Estimates, from a fitted model

Columns: ML-estimated work function φ [eV]; ML-estimated characteristic Debye temperature [K]; ML-estimated atomic volume [Å³]
NiBi2O4 | 5.2 250 14.70
KCaNi2As3 | 1.5 240 21.6
Gd0.5Sr0.5B6 | 3.1 750 9.87
Te2S | 5.0 160 29.5
AlAsS4 | 5.4 240 24.1
LaGa0.609B5.481 | 3.0 700 10.88
Al0.17Fe0.83O2H | 5.1 600 8.68
SiW3 | 4.7 440 14.74